Estimated by a model fitted to DFT

ML-HSE06 predicts that mobile interstitial Ni [+1] in bulk 2H-WSe2 has an activation energy for migration of 0.85 eV. estimated HSE06 gives interstitial O paired with Cd on the Hf sublattice at nearest-neighbour distance in monoclinic HfO2 (P21/c) (remark: shallow levels aren't counted) a ε(0/-1) referenced to the valence band edge of 1.58 eV. estimated HSE06 gives Sb at a site normally held by Si in the first coordination shell of a single Lu atom replacing Si in alpha-quartz SiO2 a defect-pair binding energy for Lu_Si(-1) + Sb_Si(0) → Lu_Si–Sb_Si(-1) of 0.28 eV. surrogate HSE06 gives the Ti_Zr-O_i complex in ZrSiO4 (I41/amd) (remark: shallow levels aren't counted) a ε(0/-2) above the valence band maximum of 3.12 eV.